ML estimates for materials that may not exist (not first-principles results).

ML-r²SCAN run on MnIr12 [Pmc2_1] finished: wavelength of the dip in R(λ) = 539 nm
ML-r²SCAN run on HfZr5Sc3Co12Ag [Amm2] finished: elastic tensor component C11 = 206 GPa
ML-r2SCAN+U shifted to the HSE06 gap run on MnScCrO4 [Imma] finished: absorption coefficient at 589 nm from direct transitions = 0 per μm
ML-r2SCAN+U and PBEsol+U run on Li2Mn(O2)3 [R-3] finished: maximum IR mode intensity = 1880 km/mol
ML-r2SCAN+rVV10 run on ThNSe3 [R-3] finished: Debye temperature from the mean phonon frequency = 378 K
ML-r2SCAN with spin–orbit coupling run on Cs3CaCd2Cl9 [P-3m1] finished: linear-in-k valence-band spin-splitting parameter = 0.000 eV Å
ML-HSE run on LiMg2Zn2As3 [R-3m] finished: estimated E_g (with SOC) = 1.0 eV
ML-r2SCAN+rVV10 run on cuprite Cu2O (110) with a monoclinic HfSe3 (001) overlayer finished: shortest film–substrate distance = 2.3 Å
ML-r2SCAN with spin–orbit coupling run on Rb3SeO3F3 [R3] finished: band gap E_g including spin-orbit coupling (r2SCAN) = 3.5 eV
ML-r²SCAN run on Ca4Mo3Pd [Pm] finished: Young's modulus = 59 GPa
ML-r2SCAN shifted to the HSE06 gap run on AlIO4 [I4_1/a] finished: lowest photon energy with direct absorption coefficient α_dir ≥ 10 μm⁻¹ = 4.4 eV
ML-r²SCAN run on InGeSiAs [Cc] finished: highest piezoelectric d constant for shear deformation = 2.3 pC/N
ML-r2SCAN+rVV10 run on Cu3Au (111) coating on fluorite-type SrF2 (111) (remark: this method failed a lab check) finished: min(W_sep, 2γ_metal) = 0.45 J/m²
ML-r2SCAN+rVV10 run on Li2HgSiTe4 [I-42m], neutral Si vacancy, silicon chemical potential at its upper limit finished: defect formation energy (no ionic relaxation) = 3.6 eV
ML-r2SCAN+rVV10 shifted to the HSE06 gap run on Cs2Se2 [P-62m] finished: long-wavelength refractive index = 1.9
ML-r²SCAN run on MgVPdIr [P4mm] finished: absorption cross section per particle volume (C_abs/V) for a small sphere immersed in water, 400 to 700 nm = 12 μm²/μm³